Predictions of a model fitted to DFT for real and hypothetical materials (not first-principles results):

* a-Al46Ge42As12: ML-r²SCAN+rVV10 (remark: a learned potential made the glass) elastic modulus 85 GPa
* monolayer GaSe on Os(10-10): ML-r²SCAN+rVV10 W_ad (unrelaxed) 1.21 J/m2
* CaCdO2 (R-3m, #166), (11-20) surface plane, from the bulk band edges: ML-r²SCAN valence band maximum below the vacuum level 4.92 eV
* GaAl4N5 (Cmc21, #36), H interstitial (H_i): an ML model of the study of a defect (r²SCAN, against HSE06's band edges, with one trapped carrier's self-interaction removed) (remark: further charges may be stable) defect formation energy at mid-gap under the most favorable growth conditions 2.25 eV